ML-r2SCAN predicts that the (20-21) surface of Zr3Fe4Te2 (P-62m) has a work function of 3.7 eV.

ML-r2SCAN gives the Pt5Mg2Ge (100) surface (Cmmm, No. 65) a work function of 4.7 eV.